Machine-learning estimates, not calculations

Compound	Theory	Remark	Work of separation [J/m²]
I4/mcm W5Si3(110) on Fm-3m PbSe(110)	ML-estimated r2SCAN+rVV10	this method failed a lab check: work of separation	1.84
K(100)/NiAs(10$\bar{1}$1)	ML-estimated r2SCAN+rVV10	-	1.16
LaSn$_{3}$(100)/TmIn$_{3}$(110)	ML-estimated r2SCAN+rVV10	-	1.65
Fe$_{3}$C(010)/SrTl(110)	ML-estimated r2SCAN+rVV10	-	1.99
Nb$_{4}$N$_{5}$(001)/Ca$_{4}$Bi$_{2}$O(001)	ML-estimated r2SCAN+rVV10	this method failed a lab check: work of separation	1.57
MoP(10$\bar{1}$1)/LuVO$_{4}$(100)	ML-estimated r2SCAN+rVV10	this method failed a lab check: work of separation	1.07
Zr$_{5}$Al$_{3}$C(10$\bar{1}$1)/RbYS$_{2}$(10$\bar{1}$4)	ML-estimated r2SCAN+rVV10	this method failed a lab check: work of separation	1.2
IrO$_{2}$(101)/FeNi(001)	ML-estimated r2SCAN+rVV10	-	4.7
Zr(0001)/NaI(110)	ML-estimated r2SCAN+rVV10	this method failed a lab check: work of separation	0.77
HfMo$_{2}$(110)/KBr(110)	ML-estimated r2SCAN+rVV10	this method failed a lab check: work of separation	0.68
tetragonal Ir3Si(110)/orthorhombic LaCrO3(100) interface	ML-estimated r2SCAN+rVV10	this method failed a lab check: work of separation	2.07
NiSi(011)/Ta$_{2}$Se(001)	ML-estimated r2SCAN+rVV10	-	0.71
Zr(0001)/CaSe(100)	ML-estimated r2SCAN+rVV10	this method failed a lab check: work of separation	1.15
Im-3m V(110) on P-3m1 Ta2C(0001)	ML-estimated r2SCAN+rVV10	-	5.6
Sr$_{2}$Nb$_{5}$O$_{9}$(001)/ThNi$_{2}$(10$\bar{1}$1)	ML-estimated r2SCAN+rVV10	-	1.68
hexagonal La(0001)/Ta$_{2}$C(10$\bar{1}$0)	ML-estimated r2SCAN+rVV10	-	3.96
NbB$_{2}$(11$\bar{2}$0)/Ti$_{2}$GaC(0001)	ML-estimated r2SCAN+rVV10	-	4.58
hexagonal MoTe$_{2}$(0001)/ZnPdF$_{6}$(0001)	ML-estimated r2SCAN+rVV10	-	0.53
Fm-3m Cu(100) on I4/mmm SrGa4(101)	ML-estimated r2SCAN+rVV10	-	2.49
Ta$_{3}$AlC$_{2}$(0001)/Cu$_{2}$O(111)	ML-estimated r2SCAN+rVV10	this method failed a lab check: work of separation	3.73
TaB$_{2}$(0001)/RuAs$_{2}$(010)	ML-estimated r2SCAN+rVV10	this method failed a lab check: work of separation	4.28
ThN(100)/TiN(100)	ML-estimated r2SCAN+rVV10	-	1.49
TaGe$_{2}$(0001)/HfGeO$_{4}$(103)	ML-estimated r2SCAN+rVV10	this method failed a lab check: work of separation	1.83
Fe(110)/Y$_{2}$Si$_{2}$O$_{7}$(111) (thortveitite type)	ML-estimated r2SCAN+rVV10	this method failed a lab check: a work of adhesion's change between two substrates	1.1